P6/mmm ThNi2(10-11) on P63/mmc Be(0001) by ML-r2SCAN+rVV10 -> closest atomic contact across the interface 2.2 Å